# Output of a DFT surrogate for possibly hypothetical materials (not simulated directly)

BaF2(111) with a Ba2PbO4(001) overlayer | ML-r²SCAN+rVV10 (remark: this method failed a lab check) | separation work 0.56 J/m²
BaGaScS3 (space group Cmcm), migration of the Ga interstitial, ion charge: 1, path: the easiest | ML-HSE06 on a learned potential's paths | diffusion barrier 0.48 eV
RbUOI4 (space group C2/c) | ML-r²SCAN+rVV10 | me* 14.7 mₑ
Fe5Pd19C6 (space group P6/mmm) | ML-r2SCAN | ħω_p 2.57 eV
KMn2CdAg2F9 (space group P-1) | ML-r²SCAN+U and HSE06 | static dielectric constant ε0 10.0
Sr2CdGe2O7 (space group P-421m), (100) surface, from the bulk band edges | ML-r2SCAN | VBM depth below vacuum 7.15 eV
film of CoSn2 on 4H-SiC(000-1) | ML-r²SCAN with HSE06 band edges (remark: this method failed a lab check) | n-type barrier height 1.59 eV
strontium yttrium tantalate (Sr2YTaO6) (space group P2_1/c) | ML-r²SCAN+rVV10 | predicted band gap 4.41 eV